These calculated values have been blurred a little, so none is exact

Formula; Space group; Case; Functional; Remark; Result
wurtzite AlN; -; Li on the Al site paired with substitutional Mg on the Al sublattice; approximate HSE06; -; transition level below conduction band (0/-1) 4.83 eV
monoclinic HfO2; P21/c; substitutional Ca on the Hf site and N at a site normally held by O on neighbouring sites; approximate HSE06; -; binding energy (attraction positive) for Ca_Hf(-2) + N_O(-1) → Ca_Hf–N_O(-3) -1.09 eV
diamond cubic Si; Fd-3m; In_Si-O_i complex; approximate HSE06; -; binding energy for In_Si(0) + O_i(0) + h⁺ → In_Si–O_i(+1) 0 eV
wurtzite GaN; P63mc; complex of Al on the Ga sublattice and the Li-on-Ga substitution at nearest-neighbour separation; approximate HSE06; -; pair binding energy for a Fermi level at mid-gap 0.1 eV
zinc-blende InP; -; P-on-In substitution and Zn substituting for In on neighbouring sites; approximate HSE06; -; binding energy evaluated at the conduction band's bottom -0.14 eV
hafnon, HfSiO4; -; N_O-H_i pair; approximate HSE06; -; charge-conserving binding energy for N_O(+1) + H_i(+1) → N_O–H_i(+2) 0.49 eV
ZnTe; F-43m; interstitially diffusing La in the +3 charge state, zinc-blende; approximate HSE06; The r2SCAN search in the smaller supercell gave a path whose top lies 0.3 eV above this path's highest saddle in that same cell; long-range migration barrier (in all three dimensions) 0.7 eV
anatase TiO2; -; vacancy of Ti next to interstitial H; approximate HSE06; "the host may rearrange around v_Ti–H_i(+1); the host may rearrange around v_Ti(0)"; binding energy (positive if they attract) (v_Ti(0) + H_i(+1) → v_Ti–H_i(+1)) 0.99 eV
alpha-Al2O3; R-3c; nearest-neighbor pair of Si at an Al site and Ga in place of one Al atom; approximate HSE06; -; binding energy (positive if they attract) (between neutral defects) 0.67 eV
zinc-blende SiGe; F-43m; vacancy on the Si sublattice and a vacancy left by a missing Ge atom on neighbouring sites, an ordered alloy; approximate HSE06; v_Ge–v_Si can rearrange into a lower defect; thermodynamic charge transition level (-2/-3) from the valence band 0.94 eV
SiC; F-43m; germanium hopping via vacancies, 3C, on Si's site, paired with a vacancy of Si, charge 0, unpaired electrons: 2; approximate r2SCAN; -; long-range migration barrier (in all three dimensions) 4.73 eV
zinc-blende GaAs; F-43m; Sn substituting for Ga next to a missing Ga atom; approximate HSE06; "Sn_Ga–v_Ga can rearrange into a lower defect; v_Ga can rearrange into a lower defect"; binding energy (attraction positive) for Sn_Ga(+1) + v_Ga(-3) → Sn_Ga–v_Ga(-2) 0.62 eV
monoclinic ZrO2; -; Cl on the O site next to Si in place of one Zr atom; approximate HSE06; -; transition level above valence band (+1/-1) 5.46 eV
zinc-blende GaP; F-43m; substitutional Zn on the Ga site and substitutional Cd on the Ga site on neighbouring sites; approximate HSE06; -; binding energy (positive if they attract) (Cd_Ga(-1) + Zn_Ga(-1) → Cd_Ga–Zn_Ga(-2)) -0.41 eV
α-quartz GeO2; -; one P atom in place of a host Ge atom in the first coordination shell of Hf substituting for Ge; approximate HSE06; "the host may rearrange around Hf_Ge–P_Ge(-1); the host may rearrange around P_Ge(-1)"; energy lowering upon pairing, Hf_Ge(0) + P_Ge(-1) → Hf_Ge–P_Ge(-1) 0.59 eV
bixbyite Sc2O3; -; V_O defect as a nearest neighbour of the Mg_Sc substitutional defect; approximate HSE06; -; binding energy (positive if they attract) (Fermi level at mid-gap) 1.21 eV
Hf0.5Zr0.5O2 in hafnia's polar orthorhombic form, with Hf and Zr in alternate (001) planes; -; Ga replacing a Hf atom paired with an extra, interstitial H atom; approximate HSE06; -; 0/-2 level below the conduction band minimum 1.25 eV
hexagonal La2O3; -; nearest-neighbour pair of the O monovacancy and a vacancy left by a missing O atom; approximate HSE06; -; +2/+1 charge-state transition energy above the VBM 4.3 eV
h-BN; -; B_N substitution next to Be in place of one B atom; approximate HSE06; -; neutral complex dissociation energy 1.59 eV